Output of a DFT surrogate for possibly hypothetical materials

| Compound | Symmetry | Theory | θD (from mean phonon frequency) [K] |
|---|---|---|---|
| SrMoF₆ | R-3, No. 148 | ML-r²SCAN+U | 466 |
| Sr₃AlGaAs₂P₂ | P-1, No. 2 | ML-r²SCAN | 329 |
| Hf5ScMn3Co6 | Fm-3m | ML-r²SCAN | 336 |
| CeP4S4O8 | P-1 | ML-r²SCAN | 839 |
| SrAgF₄ | I4/mcm, No. 140 | ML-r²SCAN | 419 |
| Ti₈GaCo₇Sb₈ | F-43m, No. 216 | ML-r²SCAN | 383 |
| LaGeNbO6 | P42nm | ML-r²SCAN | 694 |
| VN (vanadium mononitride) | Fm-3m, No. 225 | ML-r²SCAN | 697 |
| Sr2BaAlO5 | Ima2 | ML-r²SCAN+U | 552 |
| Bi₃Cd₃O₁₁ | Pn-3, No. 201 | ML-r²SCAN | 561 |
| KSnSe₃ | P-1, No. 2 | ML-r²SCAN+rVV10 | 238 |
| Li₈CeSe₆ | R-3, No. 148 | ML-r²SCAN+rVV10 | 404 |
| RhAsS | P2₁3, No. 198 | ML-r²SCAN | 478 |
| ZnSnSb₂ (zinc tin antimonide) | I-42d, No. 122 | ML-r²SCAN+rVV10 | 245 |
| ordered BeGaTe₁.₅Se₀.₅ | C2, No. 5 | ML-r²SCAN+rVV10 | 407 |
| RaMgAs₂O₇ | P2₁/c, No. 14 | ML-r²SCAN+U | 736 |